Surrogate-model predictions for real and hypothetical materials.

* In0.5625Ga0.4375As/In0.75Al0.25As0.75Sb0.25 on GaAs(001): ML-HSE06 + SOC (remark: this method failed a lab check) hole barrier from the first layer into the second -0.33 eV
* Fe2As2Pd3Pt6Se (space group P21): ML-r2SCAN shear modulus 42.8 GPa
* ZnBe3SiN4 (space group P3m1): ML-r2SCAN bulk modulus 219 GPa
* Li4CaLaAs2Ru2 (space group P4/nmm): ML-r2SCAN shear modulus 36.4 GPa
* (001)-oriented Hf3NiN surface (space group Cmcm): ML-r2SCAN surface energy 2.36 J/m2
* Pnma CuSbS2 (001)/P-3m1 HfSe2 (0001) heterojunction: ML-r2SCAN+rVV10 with HSE06 band edges valence offset (film less substrate) 0.04 eV
* (10-1)-oriented MgZr4Sb2Pd surface (space group P21/m): ML-r2SCAN surface energy 1.15 J/m2
* Nb3Ba electrode on HfO2: ML-r2SCAN (remark: a learned potential made the glass; this method failed a lab check) effective work function 3.27 eV
* La2Sb on GaN (0001): ML-r2SCAN interface energy 0.50 J/m²
* RbSb2 (space group C2/m): ML-r2SCAN and r2SCAN+rVV10 static dielectric constant 11.9
* amorphous SiO2–HfO2 dielectric stack incorporating a layer of Dy–Gd–O with cation fractions of 75% Dy and 25% Gd: ML-r2SCAN (remark: a learned potential made the glass; this method failed a lab check; the HfO2 is largely crystalline) threshold shift -0.401 V
* SrGeO3/NaSbO3 on NaTa0.25Sb0.75O3(001): an ML model of a dielectric-dependent hybrid + SOC (remark: this method failed a lab check) electron barrier from the first layer into the second 0.36 eV
* IrSi on 6H-SiC(000-1): ML-r2SCAN interface energy 1.60 J/m²
* MgAg2Zn (space group Fm-3m): ML-r2SCAN formation energy -0.14 eV/atom
* (110)-oriented PbSiTe2 surface (space group Pm): ML-r2SCAN+rVV10 surface energy 0.32 J/m2
* Au3Cu on AlSb (110): ML-r2SCAN interface energy 0.18 J/m²